Surrogate-model predictions

With ML-estimated r2SCAN+rVV10, we obtain for body-centered tetragonal In (101)/β′-TaRu (110) a work of separation (WoS) of 2.94 J/m2.

With ML-estimated r2SCAN+rVV10, we obtain for fcc Cu (111)/orthorhombic PdSi (101) a work of separation (WoS) of 2.81 J/m2.

Calculations on P6/mmm NdGa2(10-11) on I4/mmm Pt2Si(101) with ML-estimated r2SCAN+rVV10 yield a work of separation (WoS) of 2.78 J/m2.

Calculations on L12 Ni3Si (100)/1T-PtTe2 (0001) with ML-estimated r2SCAN+rVV10 yield a work of separation (WoS) of 2.36 J/m2.

With ML-estimated r2SCAN+rVV10, we obtain for D0a TaNi3 (001)/hexagonal LaGa2 (0001) a work of separation (WoS) of 3.54 J/m2.

Calculations on B2 TiRe (100)/rhombohedral Ba3Nb2O8 (01-12) with ML-estimated r2SCAN+rVV10 (remark: this method failed a lab check: work of separation) yield a work of separation (WoS) of 1.3 J/m2.

With ML-estimated r2SCAN+rVV10, we obtain for L12 Ni3Si (111)/trigonal BaMg2Bi2 (0001) (remark: this method failed a lab check: work of separation) a work of separation (WoS) of 1.97 J/m2.

With ML-estimated r2SCAN+rVV10, we obtain for C15 ZrW2 (100)/rhombohedral La4Ti3O12 (10-14) (remark: this method failed a lab check: work of separation) a work of separation (WoS) of 2.13 J/m2.

Calculations on ferroelectric orthorhombic ZrO2 (100)/orthorhombic LaYO3 (001) with ML-estimated r2SCAN+rVV10 yield a work of separation (WoS) of 1.9 J/m2.

Calculations on cubic RuS2 (100)/cubic YN (100) with ML-estimated r2SCAN+rVV10 yield a work of separation (WoS) of 0.89 J/m2.

Calculations on cubic AcH2 (111)/cubic RbH (100) with ML-estimated r2SCAN+rVV10 (remark: this method failed a lab check: work of separation) yield a work of separation (WoS) of 0.34 J/m2.

With ML-estimated r2SCAN+rVV10, we obtain for cubic YZn (111)/cubic BeS (110) (remark: this method failed a lab check: work of separation) a work of separation (WoS) of 0.94 J/m2.

With ML-estimated r2SCAN+rVV10, we obtain for R-3c Zr3O(10-11) on P-6m2 MoC(11-20) a work of separation (WoS) of 4.8 J/m2.

Calculations on TiN (001) on top of Y-terminated YB2 (0001) (aluminium diboride type) with ML-estimated r2SCAN+rVV10 (remark: this method has passed no lab check, and failed one on pairs that react) yield an interfacial cleavage energy of 1.74 J/m2.

Calculations on cubic PrN (100)/orthorhombic SrHfO3 (010) with ML-estimated r2SCAN+rVV10 yield a work of separation (WoS) of 1.42 J/m2.

Calculations on cubic NbO (100)/tetragonal Zr2Ni (101) with ML-estimated r2SCAN+rVV10 yield a work of separation (WoS) of 3.31 J/m2.

Calculations on Y (0001) on top of LaInO3 (001) (orthorhombic perovskite type) with ML-estimated r2SCAN+rVV10 (remark: this method failed a lab check: a work of adhesion's change between two substrates) yield an interfacial cleavage energy of 4.1 J/m2.

Calculations on bcc Nb (110)/α-V3S (110) with ML-estimated r2SCAN+rVV10 yield a work of separation (WoS) of 3.89 J/m2.

With ML-estimated r2SCAN+rVV10, we obtain for I-42d CuPN2(101) on P-4m2 InGaSb2(001) [zincblende (100)] a work of separation (WoS) of 1.73 J/m2.

Calculations on α2-Ti3Al (0001)/cubic LaCd (111) with ML-estimated r2SCAN+rVV10 yield a work of separation (WoS) of 2.56 J/m2.

Calculations on Bi (0001) on top of CaMoO4 (112) (scheelite type) with ML-estimated r2SCAN+rVV10 (remark: this method failed a lab check: a work of adhesion's change between two substrates) yield an interfacial cleavage energy of 0.32 J/m2.

With ML-estimated r2SCAN+rVV10, we obtain for perovskite NdRhO3 (100)/marcasite-type OsSb2 (110) a work of separation (WoS) of 1.44 J/m2.

Calculations on cubic PmPo (100)/bcc Mo (110) with ML-estimated r2SCAN+rVV10 yield a work of separation (WoS) of 2.27 J/m2.

Calculations on cubic FeNi3 (100)/orthorhombic Y4C5 (110) with ML-estimated r2SCAN+rVV10 yield a work of separation (WoS) of 3.33 J/m2.

Calculations on cubic LiCl (100)/hexagonal Sc2O2S (0001) with ML-estimated r2SCAN+rVV10 yield a work of separation (WoS) of 0.29 J/m2.

With ML-estimated r2SCAN+rVV10, we obtain for orthorhombic Cu2GeTe3 (121)/cubic PbS (110) (remark: this method failed a lab check: work of separation) a work of separation (WoS) of 0.44 J/m2.

With ML-estimated r2SCAN+rVV10, we obtain for Fd-3m ZnCr2O4(100) on Fd-3m CoAl2O4(100) a work of separation (WoS) of 6.01 J/m2.

Calculations on rhombohedral MgTiO3 (0001)/trigonal AlPO4 (0001) with ML-estimated r2SCAN+rVV10 yield a work of separation (WoS) of 2.67 J/m2.

Calculations on Fd-3m YRh2(111) on Fm-3m ScSe(100) with ML-estimated r2SCAN+rVV10 yield a work of separation (WoS) of 1.91 J/m2.

Calculations on bcc Na (111)/fcc Au (100) with ML-estimated r2SCAN+rVV10 yield a work of separation (WoS) of 1.75 J/m2.

Calculations on tetragonal Ba3In2O6 (001)/zinc-blende AlSb (110) with ML-estimated r2SCAN+rVV10 yield a work of separation (WoS) of 1.01 J/m2.

With ML-estimated r2SCAN+rVV10, we obtain for orthorhombic Hf3AlN (010)/tetragonal ZrO2 (100) (remark: this method failed a lab check: work of separation) a work of separation (WoS) of 2.28 J/m2.